a-SiO2/(Te,U)Ox/a-HfO2 (Te:U = 75:25 in the interlayer)
functional: ML-r2SCAN
remark: a learned potential made the glass; this method failed a lab check; the HfO2 is largely crystalline
threshold voltage shift: -0.729 V

a-SiO2/(Eu,Sr)Ox/a-HfO2 (Eu:Sr = 50:50 in the interlayer)
functional: ML-r2SCAN
remark: a learned potential made the glass; this method failed a lab check; the HfO2 is largely crystalline
threshold voltage shift: -0.844 V